Approximate values: calculated results with some random noise added.

The approximate r²SCAN+rVV10 with HSE06 band edges number for the hole barrier from the lower sheet into the upper of SnS on WTeS (remark: this method failed a lab check: barrier for holes) is -1.37 eV.
For PbFI on WS2 (remark: this method failed a lab check: barrier for holes), the hole barrier from the lower sheet into the upper at the approximate r²SCAN+rVV10 with HSE06 band edges level of theory is 1.3 eV.
Using approximate r²SCAN+rVV10 with HSE06 band edges, we find that the hole barrier from the lower sheet into the upper for WTe2 on PtTeSe (remark: this method failed a lab check: barrier for holes) is about -0.82 eV.
Entry for WSTe on WSe2 (remark: this method failed a lab check: barrier for holes): approximate r²SCAN+rVV10 with HSE06 band edges hole barrier from the lower sheet into the upper = -0.85 eV.
Modelling MoSSe/palladium diselenide bilayer (remark: this method failed a lab check: barrier for holes) with approximate r²SCAN+rVV10 with HSE06 band edges, one finds that the hole barrier from the lower sheet into the upper is -0.09 eV.
The approximate r²SCAN+rVV10 with HSE06 band edges data give the hole barrier from the lower sheet into the upper for tin diselenide/HfSeS bilayer (remark: this method failed a lab check: barrier for holes) as about 0.4 eV.
